compound	theory	remark	conduction band offset (barrier for electrons) [eV]
a-TaYO4 on InGaAs2	ML-r2SCAN with hybrid band edges	a learned potential made the glass; this method failed a lab check	2.52